# Surrogate-model predictions for possibly hypothetical materials (not first-principles results)

| Crystal | Symmetry | Theory | Shear modulus μ [GPa] |
|---|---|---|---|
| Hg₂IBr₃ | P222₁, No. 17 | ML-r²SCAN+U | 4.1 |